# A fitted model's guesses for possibly hypothetical materials

ML-r²SCAN run on Sc5Mg4Fe (space group P4/mmm) finished: plasma frequency = 3.38 eV
ML-r²SCAN run on orthorhombic YNiGa₄ (space group Cmcm) finished: plasma frequency = 4.77 eV
ML-r²SCAN run on rhombohedral Ta₁₂V₃Fe₁₇Co₂ (space group R3̄m) finished: plasma frequency = 2.11 eV
ML-r²SCAN run on orthorhombic Sc₃Ru₄Si₄ (space group Immm) finished: plasma frequency = 2.99 eV
ML-r²SCAN run on Ca8Ir2Pd (space group Cm) finished: plasma frequency = 2.27 eV
ML-r²SCAN run on orthorhombic Sr₃Fe₄P₄ (space group Immm) finished: plasma frequency = 1.00 eV
ML-r²SCAN run on hexagonal Sc₅Sn₄Pb₆S₂₀ (space group P6₃mc) finished: plasma frequency = 1.08 eV
ML-r²SCAN run on rhombohedral YMg₂S₂ (space group R3̄m) finished: plasma frequency = 3.75 eV
ML-r2SCAN, from the Fermi surface run on orthorhombic Mn₃C₂O (space group Amm2) finished: mean intraband plasma frequency = 2.64 eV
ML-r2SCAN+rVV10 run on orthorhombic lanthanum tritelluride (space group Cmcm) finished: plasma frequency = 5.75 eV
ML-r²SCAN run on orthorhombic TiMg₂Pt₂ (space group Cmc2₁) finished: plasma frequency = 3.11 eV
ML-r²SCAN run on tetragonal SiFe₂Au (space group P4/mmm) finished: plasma frequency = 4.12 eV
an ML model of the bands' velocities (r2SCAN, with PBEsol's spin-orbit correction) run on monoclinic Sc₂NiAs (space group P2₁/m) finished: ħω_p (r²SCAN) = 2.75 eV
ML-r²SCAN run on hexagonal Y₃Mg₃Pd₂W (space group P6̄2m) finished: plasma frequency = 2.77 eV
ML-r²SCAN run on orthorhombic Nd₅Gd₉BiTe₁₇ (space group Cmm2) finished: ħω_p (r²SCAN) = 2.06 eV
ML-r²SCAN run on TaV2Sb (space group Ama2) finished: plasma frequency = 1.80 eV